Estimated by a model fitted to DFT

Task: estimate the surrogate r²SCAN+rVV10 result for the TiSb₂(101)/Al(100) interface.
Answer: work per unit area to separate the interface into two free surfaces 1.69 J m-2